Estimates for ideal, clean interfaces

Compound & Functional & Remark & Result \\
\hline
tetragonal RbN$_3$ (001)/cubic Li$_2$Te (110) junction & surrogate r2SCAN+rVV10 & - & work of interfacial separation 0.55 J/m2 \\
marcasite-type NiSb$_2$ (010)/tetragonal Mo$_3$B$_2$ (100) junction & surrogate r2SCAN+rVV10 & - & work of interfacial separation 2.84 J/m2 \\
α-Al (111)/orthorhombic Hf$_3$AlN (010) junction & surrogate r2SCAN+rVV10 & - & work of interfacial separation 3.39 J/m2 \\
hexagonal NbN (10$\bar{1}$0)/α-Ga (100) junction & surrogate r2SCAN+rVV10 & - & work of interfacial separation 1.18 J/m2 \\
TiSi$_2$ (010) (Cmcm)/cubic RbCaF$_3$ (100) junction & surrogate r2SCAN+rVV10 & this method failed a lab check: work of separation & work of interfacial separation 1.02 J/m2 \\
hexagonal ScB$_2$ (10$\bar{1}$1)/hexagonal GaS (0001) junction & surrogate r2SCAN+rVV10 & this method failed a lab check: work of separation & work of interfacial separation 0.53 J/m2 \\
P21/c MoO2(010) on P63/mmc MoSe2(0001) & surrogate r2SCAN+rVV10 & this method failed a lab check: work of separation & work of interfacial separation 0.31 J/m2 \\
Mg (0001) on top of ZnO (10$\bar{1}$0) (wurtzite type) & surrogate r2SCAN+rVV10 & this method failed a lab check: a work of adhesion's change between two substrates & work of separation (WoS) 1.35 J/m2 \\
Ni (001) on top of VC (110) (rock salt type) & surrogate r2SCAN+rVV10 & this method has passed no lab check, and failed one on pairs that react & work of separation (WoS) 4.82 J/m2 \\
cubic LaSe (100)/hexagonal Zr (0001) junction & surrogate r2SCAN+rVV10 & - & work of interfacial separation 1.78 J/m2 \\
Fm-3m PaAs(100) on C2/m Al2O3(100) & surrogate r2SCAN+rVV10 & this method failed a lab check: work of separation & work of interfacial separation 0.62 J/m2 \\
tetragonal TaP (101)/fcc Rh (111) junction & surrogate r2SCAN+rVV10 & - & work of interfacial separation 4.69 J/m2 \\
marcasite-type NiSb$_2$ (101)/tetragonal WB (112) junction & surrogate r2SCAN+rVV10 & - & work of interfacial separation 1.99 J/m2 \\
orthorhombic Cu$_2$SnTe$_3$ (010)/cubic ZnS (110) junction & surrogate r2SCAN+rVV10 & this method failed a lab check: work of separation & work of interfacial separation 0.23 J/m2 \\
hexagonal Cr$_2$AlC (0001)/trigonal SrGeTeO$_6$ (0001) junction & surrogate r2SCAN+rVV10 & this method failed a lab check: work of separation & work of interfacial separation 0.56 J/m2 \\
orthorhombic Ag2BaSnSe4(001) covered by tetragonal Ba3SiO5(001) & surrogate r2SCAN+rVV10 & - & work of interfacial separation 0.92 J/m2 \\